Task: estimate the ML model of the study of adsorption in HSE06+D4 (starting from r2SCAN's structures) result for Nb3C2P(0001) (space group P63/mmc, hexagonal).
Answer: E_ads(N) from HSE06+D4 -1.46 eV

Task: estimate the ML-RPBE result for the (111) surface of Ir-Ga-Sn compound IrGaSn (space group F-43m, cubic).
Answer: DFT-RPBE adsorption energy E_ads of H -0.21 eV

Task: estimate the ML model of the study of adsorption in HSE06 (starting from r2SCAN+rVV10's structures) result for Ge5OSe4(010) (space group Cm, monoclinic).
Answer: ΔE_ads(CO) at the HSE06 level -0.22 eV

Q: What does ML-RPBE give for the (001) surface of Ru-Ga-Al compound RuGaAl (space group I41/amd, tetragonal)?
A: The RPBE adsorption energy of CO is -0.92 eV.

Q: What does ML-RPBE give for the (12-2) surface of Mn3Fe9Rh (space group P1)?
A: The RPBE adsorption energy of CO is -1.66 eV.

Q: What does ML-RPBE give for the (0001) surface of NiPdSi3 (space group P3m1)?
A: The DFT-RPBE adsorption energy E_ads of N is 0.31 eV.

Task: estimate the ML-RPBE result for the (001) surface of Ti8CSc3 (space group C2/m).
Answer: RPBE adsorption energy of CO -3.43 eV

Task: estimate the ML-RPBE result for the (10-10) surface of Ga-Sc-Fe compound Ga2ScFe3 (space group P63/mmc, hexagonal).
Answer: DFT-RPBE adsorption energy E_ads of H -0.56 eV

Task: estimate the ML-RPBE result for the (111) surface of Mn-Pt-Sn compound MnPt2Sn4 (space group P-43m, cubic).
Answer: DFT-RPBE adsorption energy E_ads of H 0.08 eV

Task: estimate the ML-BEEF-vdW, on RPBE's structures result for the (311) surface of La-Cu-Mo compound La2Cu13Mo2 (space group Fd-3m, cubic).
Answer: CO adsorption energy (BEEF-vdW) -1.95 eV

Task: estimate the ML-RPBE result for tetragonal GeAs(110).
Answer: DFT-RPBE adsorption energy E_ads of N 1.19 eV

Q: What does ML-r²SCAN give for the (31-1) surface of scandium titanium lead oxide Sc10Ti6Pb4O15 (space group C2/m, monoclinic)?
A: The CO adsorption energy (r2SCAN) is -2.02 eV.

Q: What does ML-RPBE give for the (001) surface of chromium boride CrB2 (space group P-1, triclinic)?
A: The RPBE adsorption energy of OH is -0.48 eV.

Task: estimate the ML-r²SCAN result for the (0001) surface of Os-Ru compound OsRu2 (space group P-3m1, trigonal).
Answer: H adsorption energy (r2SCAN) -0.59 eV

Task: estimate the ML-RPBE result for the (10-10) surface of uranium manganese phosphide U2Mn12P7 (space group P-6, hexagonal).
Answer: DFT-RPBE adsorption energy E_ads of H -0.79 eV

Q: What does ML-RPBE give for the (100) surface of strontium gallium oxide SrGa4O7 (space group C2/c, monoclinic)?
A: The DFT-RPBE adsorption energy E_ads of H is -0.12 eV.

Task: estimate the ML model of the study of adsorption in HSE06+D4 (starting from r2SCAN's structures) result for the (10-11) surface of Sc6NiSi2 (space group P-62m).
Answer: E_ads(H) from HSE06+D4 -1.38 eV

Task: estimate the ML model of the study of adsorption in HSE06 (starting from r2SCAN's structures) result for the (10-14) surface of zirconium vanadium nitride ZrVN2 (space group R-3m, rhombohedral).
Answer: sulfur adsorption energy calculated with the HSE06 hybrid functional -1.19 eV

Task: estimate the ML model of the study of adsorption in HSE06+D4 (starting from r2SCAN's structures) result for the (001) surface of Zr-Ti-Rh compound ZrTiRh (space group Amm2, orthorhombic).
Answer: E_ads(H) from HSE06+D4 -1.29 eV

Task: estimate the ML-RPBE result for the (10-1) surface of Li6Au3In (space group P21/m).
Answer: DFT-RPBE adsorption energy E_ads of S -1.81 eV

Task: estimate the ML-r²SCAN result for the (110) surface of BiCo2GaO5 (space group Pca21).
Answer: O adsorption energy (r2SCAN) 1.76 eV

Task: estimate the ML model of the study of adsorption in HSE06 (starting from r2SCAN's structures) result for the (010) surface of BaPbSn2O6 (space group Amm2).
Answer: hydrogen adsorption energy calculated with the HSE06 hybrid functional -0.67 eV

Q: What does ML-RPBE give for the (010) surface of Al-Fe-Ni compound Al29Fe9Ni4 (space group Ima2, orthorhombic)?
A: The DFT-RPBE adsorption energy E_ads of C is 2.31 eV.

Q: What does an ML model of the study of adsorption in HSE06 (starting from r2SCAN's structures) give for the (001) surface of Y5AuTe4 (space group I4/mmm)?
A: The oxygen adsorption energy calculated with the HSE06 hybrid functional is -0.86 eV.

Q: What does an ML model of the study of adsorption in HSE06+D4 (starting from r2SCAN's structures) give for the (111) surface of Pr-Pd-In compound PrPd2In (space group Fm-3m, cubic)?
A: The E_ads(N) from HSE06+D4 is -0.30 eV.

Task: estimate the ML-r²SCAN result for the (02-21) surface of gadolinium beryllium arsenide GdBe3As3 (space group R-3, rhombohedral).
Answer: OH adsorption energy (r2SCAN) -0.70 eV

Task: estimate the ML-RPBE result for MgNb4V4Te9Pd6(110) (space group P4/mmm, tetragonal).
Answer: DFT-RPBE adsorption energy E_ads of C 2.85 eV

Task: estimate the ML-RPBE result for the (01-12) surface of cobalt indium bismuth antimonide CoIn7Bi6Sb10 (space group R-3, rhombohedral).
Answer: RPBE adsorption energy of COOH -0.20 eV

Task: estimate the ML-r²SCAN result for the (102) surface of lutetium magnesium oxide LuMgO3 (space group P4/mmm, tetragonal).
Answer: H2O adsorption energy (r2SCAN) -1.33 eV

Q: What does ML-r²SCAN give for the (100) surface of zirconium iron germanide Zr2FeGe (space group P21/m, monoclinic)?
A: The H adsorption energy (r2SCAN) is -0.96 eV.

Task: estimate the ML-RPBE result for the (116) surface of Hf-Ni compound HfNi2 (space group I41/amd, tetragonal).
Answer: DFT-RPBE adsorption energy E_ads of H -0.63 eV

Task: estimate the ML-r²SCAN result for L12 TmIn3(111).
Answer: CO adsorption energy (r2SCAN) -1.02 eV